| crystal | space group | system | method | ionization potential (IP) [eV] |
|---|---|---|---|---|
| PbSbVO5 | C2/m | (11-1) surface | ML-r²SCAN | 5.17 |
| KBa$_{4}$Ge$_{2}$ON$_{5}$ | P$\bar{1}$ | (111)-oriented surface | ML-r²SCAN | 2.00 |
| Li$_{2}$SrTeSe$_{4}$ | I$\bar{4}$2m | (001)-oriented surface | ML-r2SCAN+rVV10 | 5.44 |
| CaLuV2O6 | P21 | (12-1) surface | ML-r2SCAN+U | 4.34 |